In0.75Al0.25P/InAs on InAs(001) by ML-HSE06 with spin–orbit coupling (remark: this method failed a lab check) => valence band step from InAs to In<sub>0.75</sub>Al<sub>0.25</sub>P -0.26 eV
Ni<sub>16</sub>Co<sub>12</sub>Zn<sub>30</sub>Zr<sub>5</sub> (R-3m, no. 166) by ML-r²SCAN => orientation-averaged linear expansion coefficient α(300 K) 13.3 10⁻⁶/K
non-crystalline Mg<sub>25.7</sub>Si<sub>15.9</sub>Ti<sub>1.3</sub>O<sub>51.4</sub>N<sub>5.7</sub> by an ML model of a learned potential => mass density 2.81 g/cm^3
MoCaO<sub>4</sub> (I4<sub>1</sub>/a, no. 88), O-site C (C<sub>O</sub>) by ML-r2SCAN with HSE06 band edges (remark: further charges may be stable) => ε(0/+1) − E<sub>v</sub> 3.24 eV